{"compound": "amorphous W72Mo20B8 oxynitride with 14% N", "method": "ML-r2SCAN+rVV10", "remark": "a learned potential made the glass", "Young's modulus [GPa]": 52.6}
{"compound": "amorphous B85Al15 oxide", "method": "ML-r2SCAN+rVV10", "remark": "a learned potential made the glass", "Young's modulus [GPa]": 38.2}
{"compound": "amorphous Mg51H35Hf14 oxynitride with 38% N", "method": "ML-r2SCAN+rVV10", "remark": "a learned potential made the glass", "Young's modulus [GPa]": 113}
{"compound": "amorphous Si-H-C (14 at.% H and 7 at.% C, balance Si, 2.280 g/cm3)", "method": "ML-r2SCAN+rVV10", "remark": "a learned potential made the glass", "Young's modulus [GPa]": 109}
{"compound": "amorphous B0.53Al0.47O1.5", "method": "ML-r2SCAN+rVV10", "remark": "a learned potential made the glass", "Young's modulus [GPa]": 81}
{"compound": "amorphous Ge0.16Si0.79O0.05 (2.896 g/cm3)", "method": "ML-r2SCAN+rVV10", "remark": "a learned potential made the glass", "Young's modulus [GPa]": 149}
{"compound": "amorphous magnesium hafnium oxynitride (Hf/(Mg+Hf) = 0.47, N/(N+O) = 0.38)", "method": "ML-r2SCAN+rVV10", "remark": "a learned potential made the glass", "Young's modulus [GPa]": 143}
{"compound": "amorphous Ge0.06As0.08Se0.86", "method": "ML-r2SCAN+rVV10", "remark": "a learned potential made the glass", "Young's modulus [GPa]": 12.3}